# Surrogate-model predictions for materials that may not exist (not simulated directly)

Formula  Symmetry  Method  Remark  Result
Ba3PAt2  C2/m, #12  ML-r2SCAN+rVV10  -  heat of formation -1.6 eV atom⁻¹
CsSi  I-42m  ML-DFT (r2SCAN)  -  α_V/3 at room temperature 27 ppm/°C
Ca2CrRuO6  C2/m, #12  ML-r2SCAN+U  without LO-TO splitting  ω_max(Γ) 767 cm^-1
Ba3Ge14Mo2N14O15  C2/m  ML-DFT (r2SCAN)  -  hole effective mass 7 m_0